ML-r2SCAN predicts that the neutral O vacancy in tetragonal Sr7Sb8O24 in I4/mmm (O-rich) has a formation enthalpy of 2.5 eV.
ML-r²SCAN+rVV10 predicts that the NbS2–SnS monolayer interface has a work of separation without relaxation of 0.5 J/m^2.
ML-r²SCAN with HSE06 band edges gives the TiSi/F-terminated diamond(001) contact (remark: this method failed a lab check) a φBn of 0.8 eV.
ML-HSE06 predicts that interstitial Ge in rhombohedral HfGeSe3 in R-3 (remark: further charges may be stable) has an ε(+/0) − Ev of 0.9 eV.
ML-r2SCAN gives a (010)-oriented monoclinic Ta7Ti2Mo2 surface in C2/m a vacuum work function of 4.5 eV.
an ML model of a dielectric-dependent hybrid + spin-orbit coupling predicts that a La0.5Y0.5Al0.75In0.25O3/KTaO3 heterostructure on a (001) SrTiO3 substrate (remark: this method failed a lab check) has a valence band offset Ev(first layer) − Ev(second layer) of 0.0 eV.
ML-r²SCAN+rVV10 gives AgV4Se6S2 in P-3 a Drude plasma frequency of 1.3 eV.
ML-r²SCAN+D4 predicts that triclinic CuScCrF7 in P-1 has a formation energy of -3.1 eV per atom.
ML-r2SCAN gives monoclinic Ca4Hf4O11 in Pm (remark: without LO-TO splitting) a highest Γ-point phonon frequency of 761 cm^-1.
ML-r²SCAN+D3 gives a-GeAsTeS (atomic ratio Ge:As:Te:S = 13:41:15:31) (remark: a learned potential made the glass) a formation energy of 0.0 eV per atom.
ML-DD-r²SCANH with spin-orbit coupling gives SrAg2SiS4 in I-42m an estimated VBM–CBM gap of 2.2 eV.
ML-r²SCAN on a learned potential's paths predicts that H_i diffusion in monoclinic H3SbO4 in C2/c (ion charge: 1, path: the easiest) has a diffusion barrier of 0.5 eV.
ML-HSE06 + spin-orbit coupling predicts that an In0.5Al0.25Ga0.25As/AlPSb (62.5% Sb) heterostructure on a (001) GaAs substrate (remark: this method failed a lab check) has a valence band offset Ev(first layer) − Ev(second layer) of -0.3 eV.
ML-r²SCAN+rVV10 predicts that a-Si31.6Al9.5O21.8N37.1 (remark: a learned potential made the glass) has a formation energy of -1.7 eV per atom.
ML-r²SCAN+rVV10 with HSE06 band edges gives Cu15Si4(100) on a Ba2OTe(001) substrate (remark: this method failed a lab check) a φBn of 0.6 eV.
ML-r2SCAN predicts that tetragonal InPdH in P4/mmm has a bulk elastic modulus of 107 GPa.